Machine-learning estimates, not calculations

When a defect pair of aluminum-site silver and nitrogen-site sulfur in wurtzite AlN is calculated with surrogate DFT-HSE06 (remark: shallow levels aren't counted), the transition level above valence band (0/-1) is 1.71 eV.